Estimates for ideal, clean interfaces

| Formula | Method | Remark | Work of interfacial separation [J/m²] |
|---|---|---|---|
| Pm-3n Nb3Sn(110) on a Fd-3m LuRh2(100) substrate | ML-estimated r2SCAN+rVV10 | - | 4.82 |
| P6/mmm LaGa2(0001) on a Fm-3m SrS(100) substrate | ML-estimated r2SCAN+rVV10 | this method failed a lab check: work of separation | 0.73 |
| I4/mmm Y2BiO2(001) on a Pm-3m KZnF3(100) substrate | ML-estimated r2SCAN+rVV10 | this method failed a lab check: work of separation | 1.63 |
| P4/mmm CoPt(100) on an I4/mcm CoSn2(101) substrate | ML-estimated r2SCAN+rVV10 | - | 2.97 |